All values below are estimates from a machine-learned model of what the named method would give, not calculations or measurements. Some random noise has been added.

Note that the ML-estimated DFT-HSE06 stepwise interstitial binding energy for a single Co interstitial held at a vacant site bordered by four S in substitutional positions in diamond cubic elemental silicon (Fd-3m) (remark: all defects neutral) is 0.6 eV.
The short answer is that the ML-estimated DFT-r2SCAN segregation energy (negative when the best interface site is more stable than a site inside the semiconductor) for the Zr interstitial at the interface of Si(110) with an overlayer of IrSi (remark: an idealized interface) is -2.0 eV.
Turning to the Nb interstitial at the interface of La on Si(111) (remark: an idealized interface), the ML-estimated DFT-r2SCAN best-site segregation energy amounts to -2.4 eV.
According to ML-estimated r²SCAN+rVV10, the work of separation for the Mo(110)/La2SiO5(-101) boundary decorated with Al at an areal density of 6.2 nm^-2 (remark: this method failed a lab check: a work of adhesion's change between two substrates) equals about 1.46 J m-2.
For a system consisting of a vacancy of Se next to interstitial Zr in 2H-WSe2 (P63/mmc), the ML-estimated DFT-HSE06 E_bind (neutral defects, positive if bound) is 3.07 eV.
With ML-estimated DFT-r2SCAN, the segregation energy (best interface site versus semiconductor bulk, negative values favour pile-up) for a single Te atom replacing Si sitting between the Ni3Ge film and the Si(110) surface (remark: an idealized interface) is about -1.9 eV.
The ML-estimated DFT-HSE06 prediction for the capture energy (drop in energy on adding one neutral interstitial to the neutral cluster) of an extra Zn atom between lattice sites bound to a monovacancy with three In substituted in its first shell in Si is about 2.4 eV.
Using ML-estimated DFT-HSE06, we find that the attachment energy (one extra neutral interstitial joining a neutral cluster, positive if bound) for a monovacancy with four C substituted in its first shell in diamond-cubic germanium after capturing the F_i defect is 1.9 eV.
The ML-estimated DFT-HSE06 number for the binding energy of the complex (neutral defects, positive if bound) of the complex formed by vanadium on the Ce site and an interstitial Cr atom in ceria (CeO2) (Fm-3m) is about 3.0 eV.
ML-estimated DFT-HSE06 pairing energy (isolated defects minus complex) for neutral pair from neutral constituents for a Pt-for-Be substitution paired with the Ta interstitial (Pt(Be)–Taᵢ) in wurtzite beryllia: 4.1 eV.
Based on ML-estimated DFT-HSE06, the incremental interstitial binding energy for the complex formed when the Cu interstitial joins the BiV cluster in diamond-cubic Ge (Fd-3m) (remark: all defects neutral) is estimated at 2.9 eV.
For As on the Si sublattice at the a-HfO1.22N0.52/SiGe(100) interface (remark: an idealized interface; a learned potential made the glass), the dopant segregation energy (best interface site relative to the semiconductor interior, negative if the interface is preferred) at the ML-estimated DFT-r2SCAN level of theory is -0.4 eV.
In this work, the segregation energy per atom (most stable interface position minus a position inside the semiconductor) for the C_i defect at the buried interface of Li-covered Ge(110) (remark: an idealized interface) at the ML-estimated DFT-r2SCAN level is about -2.5 eV.
